## HgZn15Ta8N24 [P1]
ML-DFT (r2SCAN) results
average linear thermal expansion coefficient at 300 K: 4 10⁻⁶/K

## ScBi2Na3S6 [C2/m]
ML-r2SCAN, quasi-harmonic to first order results
α_V/3 at 300 K (r2SCAN): 20 10⁻⁶/K

## RuGd3S6 [R-3]
ML-r2SCAN, quasi-harmonic to first order results
α_V/3 at 300 K (r2SCAN): 9 10⁻⁶/K

## In4Ra3O9 [R-3m]
ML-DFT (r2SCAN) results
average linear thermal expansion coefficient at 300 K: 11 10⁻⁶/K

## Re8Cr6Ti3U6Si4 [Pnma]
ML-DFT (r2SCAN) results
average linear thermal expansion coefficient at 300 K: 7 10⁻⁶/K

## La2B3P11N22 [Pmmm]
ML-DFT (r2SCAN) results
average linear thermal expansion coefficient at 300 K: 3 10⁻⁶/K

## TaNb2Mo [F-43m]
ML-DFT (r2SCAN) results
average linear thermal expansion coefficient at 300 K: 7 10⁻⁶/K

## CaY2Ge2 [I4/mmm]
ML-r2SCAN, quasi-harmonic to first order results
α_V/3 at 300 K (r2SCAN): 13 10⁻⁶/K

## NiCaPN [P4/nmm]
ML-r2SCAN, quasi-harmonic to first order results
α_V/3 at 300 K (r2SCAN): 11 10⁻⁶/K

## In6O10 [P21/c]
ML-r2SCAN, quasi-harmonic to first order results
α_V/3 at 300 K (r2SCAN): 7 10⁻⁶/K

## MgTmS2 [Fd-3m]
ML-r2SCAN+rVV10, quasi-harmonic to first order results
α_V/3 at 300 K (r2SCAN): 14 10⁻⁶/K

## Al18Mo2Mg3 [Fd-3m]
ML-DFT (r2SCAN) results
average linear thermal expansion coefficient at 300 K: 13 10⁻⁶/K

## CaGdAl3O7 [Cmm2]
ML-r2SCAN, quasi-harmonic to first order results
α_V/3 at 300 K (r2SCAN): 7 10⁻⁶/K

## MoReSi4 [P4/mmm]
ML-r2SCAN, quasi-harmonic to first order results
α_V/3 at 300 K (r2SCAN): 6 10⁻⁶/K

## YZr2 [I4/mmm]
ML-DFT (r2SCAN) results
average linear thermal expansion coefficient at 300 K: 8 10⁻⁶/K

## IrNbHf2 [P4/mmm]
ML-r2SCAN, quasi-harmonic to first order results
α_V/3 at 300 K (r2SCAN): 7 10⁻⁶/K

## Fe2MgO4 [I41/a]
ML-r2SCAN+U results
average linear thermal expansion coefficient at 300 K: 6 10⁻⁶/K

## In2Bi4S9 [P-3c1]
ML-r2SCAN+rVV10 results
average linear thermal expansion coefficient at 300 K: 10 10⁻⁶/K

## CoMnB2 [I-4m2]
ML-r2SCAN, quasi-harmonic to first order results
α_V/3 at 300 K (r2SCAN): 8 10⁻⁶/K

## YGd3O6 [Ia-3]
ML-r2SCAN, quasi-harmonic to first order results
α_V/3 at 300 K (r2SCAN): 7 10⁻⁶/K

## WSb2 [I4/mmm]
ML-r2SCAN, quasi-harmonic to first order results
α_V/3 at 300 K (r2SCAN): 9 10⁻⁶/K

## GdAlAsAu3O10 [Cm]
ML-DFT (r2SCAN) results
average linear thermal expansion coefficient at 300 K: 6 10⁻⁶/K

## AlCu2BO4 [I-4]
ML-r2SCAN, quasi-harmonic to first order results
α_V/3 at 300 K (r2SCAN): 9 10⁻⁶/K

## Sn4NiMg3O12 [Pm-3m]
ML-DFT (r2SCAN) results
average linear thermal expansion coefficient at 300 K: 8 10⁻⁶/K